# Output of a DFT surrogate

1. Hg₀.₆₈₇₅Cd₀.₃₁₂₅Te–Cd₀.₁₂₅Mg₀.₈₇₅Te heterointerface, (001) orientation, at the in-plane lattice constant of CdTe: ML-HSE06 + SOC predicted Eg(Hg₀.₆₈₇₅Cd₀.₃₁₂₅Te) 0.139 eV
2. BaYSc2AgSe6 (space group Cmcm), at 300 K: ML-r2SCAN+rVV10 ρc_v 1.59 MJ/(m³ K)
3. As₄MgSn₂Zn (space group I-4): ML-DFT (r2SCAN) integrated IR intensity (strongest peak) 486 km/mol
4. Ni2InN (space group P63/mmc): ML-DFT (r2SCAN) ρ0λ along the best axis 13.2 ×10⁻¹⁶ Ω m²
5. Au₂Ir₅Ni₂Os₄Pd₇ (space group Pmc2₁): ML-DFT (r2SCAN) highest spin moment in any atom-centred sphere 0.67 Bohr magnetons
6. amorphous Si66Y26B8 oxynitride with 43% N: ML-r2SCAN+rVV10 (remark: a learned potential made the glass) ⟨CN_cation⟩ 4.50
7. AgGaSSe (space group Pnma): ML-DFT (r2SCAN) Poisson's ratio ν 0.360
8. LaBi3O6 (space group P6/mmm): ML-DFT (r2SCAN) B 63 GPa
9. Al(111) on LaInO3(001) (orthorhombic perovskite structure): ML-r2SCAN+rVV10 (remark: this method failed a lab check) wetting angle 46 deg
10. BMnScSe₃ (space group Cmcm): ML-r2SCAN+rVV10 highest spin moment in any atom-centred sphere 3.95 Bohr magnetons
11. Sc5Pd2Rh2In (space group P4/mbm): ML-DFT (r2SCAN) density of states at the Fermi level 0.612 per eV per atom
12. GeNa₂P₂Sn (space group Pmc2₁), at 300 K: ML-r2SCAN+rVV10 phononic part of the thermal conductivity 1.58 W/m-K